ML-r2SCAN+rVV10 predicts that a RbCaF3(110) (Pm-3m)/Cu2GeSe3(010) (Cc) junction has an interface dipole of -1.28 eV.

ML-r2SCAN gives the (11-20) surface of CaSc2SnO6 in R3 (from the bulk band edges) an E_vac − E_CBM of 2.50 eV.

ML-r2SCAN gives tetragonal Au4RuIr3 in I4/mmm a largest intraband plasma frequency of 5.81 eV.

ML-r2SCAN+SOC predicts that CsRbNaCu2I5 in C2/c has a valence-band spin-splitting strength αv of 0.0000 eV Å.